Machine-learning estimates, not calculations

When Cmce Ga(111) on R-3c IrF3(10-14) is calculated with ML-predicted r2SCAN+rVV10 (remark: this method failed a lab check: work of separation), the work of separation is 2.9 J/m².

When Fd-3m Bi2Ir2O7(100) on I4/m XeIF7(001) is calculated with ML-predicted r2SCAN+rVV10 (remark: this method failed a lab check: work of separation), the work of separation is 0.6 J/m².

When Pm-3m LaMg(100) on Fm-3m CaF2(110) is calculated with ML-predicted r2SCAN+rVV10 (remark: this method failed a lab check: work of separation), the work of separation is 0.6 J/m².

When Fm-3m NbN(100) on P63/mmc Hf(0001) is calculated with ML-predicted r2SCAN+rVV10, the work of separation is 3.8 J/m².

We ran ML-predicted r2SCAN+rVV10 on TiPtGe(110) [F-43m] with a Ga4GeO8(001) [C2/m] overlayer and found that its work of separation is 2.4 J/m².

When NbSb2(001) [C2/m] with a ThNi2(10-10) [P6/mmm] overlayer is calculated with ML-predicted r2SCAN+rVV10, the work of separation is 3.9 J/m².

We ran ML-predicted r2SCAN+rVV10 on Nb2C(011) [Pnma] with a Sr2Ru3O10(10-1) [C2/m] overlayer and found that its work of separation is 4.1 J/m².

When K3OI(100) [Pm-3m] with a ZnO(10-10) [P6_3mc] overlayer is calculated with ML-predicted r2SCAN+rVV10, the work of separation is 1.6 J/m².